Output of a DFT surrogate (not calculations):

Crystal	Symmetry	System	Theory	Remark	Result
Nb3SiNiB	I4/mmm	(001) surface	ML-DFT (r2SCAN)	-	vacuum work function 4.4 eV
Ba$_{2}$P$_{2}$O$_{7}$	P2$_{1}$/c, No. 14	-	ML-DFT (r2SCAN)	-	static k value 9
SrGe$_{2}$P$_{2}$	P4$_{2}$mc, No. 105	C atom occupying a P lattice site ($\mathrm{C_{P}}$), in the growth environment that most promotes this defect	ML-r²SCAN with HSE06 band edges	further charges may be stable	E$_{form}$ (E$_{F}$ at midgap) 2.7 eV
NdCd6	P4/mmm	-	ML-DFT (r2SCAN)	4f levels left out	predicted energy gap 0.0 eV
ruthenium(0001) deposited on iridium oxide (110) (rutile structure)	-	-	ML-r²SCAN+rVV10	this method failed a lab check	interfacial work of separation 3.0 J m-2
YInS$_{2}$	R3m, No. 160	-	ML-DFT (r2SCAN)	-	electronic part of the relative permittivity (ε$_{el}$) 7.7
Al$_{0.56}$Zn$_{0.33}$Ti$_{0.11}$O$_{x}$ glass	-	-	ML-DFT (r2SCAN)	a learned potential made the glass	static dielectric constant 11
In$_{3}$ZrF$_{7}$	P1, No. 1	-	ML-r²SCAN+rVV10	-	heat of formation -2.8 eV/atom
amorphous Mg45Nb55 at 2.662 g/cm³	-	-	ML-r²SCAN+rVV10	a learned potential made the glass	energy of formation ΔE$_{f}$ 0.4 eV/atom
crystalline Ru$_{3}$Sc deposited on hafnium oxide, interfacial oxygen 4.5 nm⁻²	-	-	ML-DFT (r2SCAN)	a learned potential made the glass; this method failed a lab check	effective gate work function φ$_{m}$,eff 4.3 eV
Sr$_{2}$C$_{3}$SeO$_{4}$F$_{14}$	P$\bar{1}$, No. 2	-	ML-DFT (r2SCAN)	-	hole effective mass 25 m₀
Ti$_{5}$WO$_{13}$	P$\bar{1}$, No. 2	-	ML-DFT (r2SCAN)	-	bulk modulus K 186 GPa
amorphous Te61Sn32Zn7 oxide	-	-	ML-r²SCAN+rVV10	a learned potential made the glass	E 59 GPa
Te$_{0.47}$Ge$_{0.44}$Se$_{0.09}$ glass	-	-	ML-r²SCAN with HSE06's shift	a learned potential made the glass; this method failed a lab check	predicted optical gap E$_{opt}$ from Tauc extrapolation 0.4 eV
Im$\bar{3}$m tantalum(110)/Pm$\bar{3}$m barium zirconate (110) interface	-	-	ML-r²SCAN+rVV10 with HSE06 band edges	this method failed a lab check	Schottky barrier height for electrons 0.4 eV
(0001)-oriented TbNb$_{4}$S$_{8}$ surface	P6$_{3}$/mmc, No. 194	-	ML-RPBE	-	RPBE ΔE$_{ads}$(*H) -0.2 eV